Ba5 Bi2 S6 Te2 in P-3m1 was studied in ML-r2SCAN and r2SCAN+rVV10, where its ε_∞ equals 7.46.

Co1 F6 Ni1 Zn1 in P-31c was studied in ML-r2SCAN+U, where its predicted band gap equals 3.91 eV.